ML-r2SCAN gives SnZnS₂ [#12] a hole mass of 0.53 m_e.

ML-r2SCAN predicts that Ag₄SrS₃ [#63] has a hole mass of 0.55 m_e.